Machine-learning estimates, not calculations

[ML-predicted r2SCAN+rVV10] AlInAs2(001) [zincblende (100)]/InAs(110) stack: W_sep = 0.6 J m-2